Estimates, from a fitted model

# ML-estimated bulk modulus [GPa]; ML-estimated highest Γ-point phonon frequency [cm⁻¹]
Zn(ClO3)2 21 1100